Properties predicted by machine learning for materials that may not exist (not first-principles results)

With ML-r2SCAN meta-GGA, we obtain for CuK₂O₁₂Pu₃ [R3̄m] an in-plane (ab) electron effective mass of 2.61 m0.

With ML-r²SCAN+rVV10, we obtain for I₆KScSn [P3̄1c] an estimated smallest direct band-gap energy E_g,dir of 2.26 eV.

Calculations on Fe₂O₁₁Ti₄ [C2/c] (calculated at 300 K) with ML-r2SCAN meta-GGA yield a median mean free path Λ of thermal energy carriers of 31.3 nm.

Calculations on In₁₂K₈Sb₁₀Sn₅Te₅ [Ima2] with ML-r²SCAN+rVV10 shifted to the HSE06 gap yield a refractive index n (λ → ∞) of 3.56.

Calculations on MgNZr₂ [R3m] with ML-r2SCAN meta-GGA yield an interband imaginary permittivity ε″ at 1.25 eV of 22.7.

With ML-r²SCAN+rVV10 and PBEsol+U, we obtain for Sr2FeSbS5 [Pnma] a lattice contribution to the permittivity ε_latt of 8.3.

Calculations on a (0001)-oriented Br₁₂Rh₇Ti surface [R3̄] with ML-r²SCAN+rVV10 yield an estimated band gap energy at the crystal face of 0.25 eV.

Calculations on SrAgP(101̄4) (P6₃/mmc)/CuInSe₂(110) (I4̄2d) with ML-r²SCAN+rVV10 with HSE06 band edges yield a conduction band lineup (SrAgP measured from CuInSe₂) of 0.98 eV.